Estimates, from a fitted model

For each compound: ML-estimated band gap [eV]; ML-estimated volume per atom [Å³]; ML-estimated bulk modulus B [GPa]; ML-estimated formation energy [eV atom⁻¹]
K4SO5 is 4.93 17.32 34.8 -2.03
Hg0.02Cd0.98Se is 1.60 28.1 52 -0.72
Ga2Ru2O7 is 0.71 10.39 224 -1.60
Ca7Zn6SN8 is 2.04 15.29 95 -0.85
LiIn(SiSe3)2 is 2.36 24.7 31.9 -0.74
SrNdBrO2 is 4.72 20.3 70 -3.27
Na3Ca2Br2ClO12 is 5.45 14.59 36.9 -1.24
Fe2GeS2O10 is 3.36 11.81 67 -1.62
NbAgSe2S7 is 1.57 23.2 21.4 -0.40
La4Pt(SbS5)2 is 1.47 23.5 61 -1.59
Ga2Te3H6S12 is 2.43 20.1 17.9 -0.26
Li5IO6 is 4.16 9.08 76 -1.76
SrK1.92Cs0.08SiS4 is 4.12 26.3 27.0 -1.62
K1.95Na0.05O is 2.87 21.9 32.4 -1.29
ZrZnO3 is 5.07 11.49 176 -2.97
NaDyH2C2SO9 is 6.24 11.47 48.8 -1.92
I4/mcm CsCa2Cl5 is 7.50 31.5 19.3 -2.66
NaHgGe2Se2S3 is 2.48 24.9 26.0 -0.55
GeSe0.25S0.75 is 1.46 21.1 38.3 -0.34
TbAg(MoO4)2 is 3.00 13.81 92 -2.24
Cs0.44Ti0.56S3 is 1.63 24.6 20.2 -0.98
GeSe3 is 1.79 27.2 15.6 -0.23
Y0.6Lu0.4MnO3 is 1.13 12.07 165 -3.00
Ga1.25Al0.75O3 is 5.82 9.69 206 -2.72